Machine-learning estimates, not calculations

Calculations on the nearest-neighbour pair of the C-on-O substitution and the P_Al substitutional defect in alpha-Al2O3 (space group R-3c) with surrogate HSE06 (remark: shallow levels aren't counted) yield a thermodynamic +4/+2 level above the valence band of 2.13 eV. With ML-predicted HSE06, we obtain for the C_i-Mn_i complex in HfO2 (space group Pca21) (remark: shallow levels aren't counted) a transition level above valence band (+1/-1) of 3.61 eV.